Estimates, from a fitted model

# ML-estimated formation enthalpy per atom [eV/atom]; ML-estimated shear modulus [gigapascals]; ML-estimated volume per atom [Å³]; ML-estimated θ_D [kelvins]; ML-estimated coefficient of thermal conductivity [W/m·K]
GeSn<sub>2</sub> | 0.01 28 29.9 241 8
Sr<sub>3</sub>N<sub>2</sub> (tristrontium dinitride) | -0.70 27 22.8 292 2.4
Cs<sub>2</sub>Se<sub>2</sub>O<sub>7</sub> | -1.3 8 20.2 172 1.1
Rh<sub>7</sub>Zr<sub>2</sub> | -0.66 120 14.97 409 45
PbRb<sub>2</sub>I<sub>6</sub> | -1.0 5.2 44.5 98.3 0.35
K<sub>3</sub>SeF | -2.0 15 26.7 266 1.5
TlAsBr<sub>3</sub>Cl | -0.69 7.0 31.7 123 0.39
W<sub>2</sub>N<sub>2</sub>Se | -0.47 90 13.61 312 18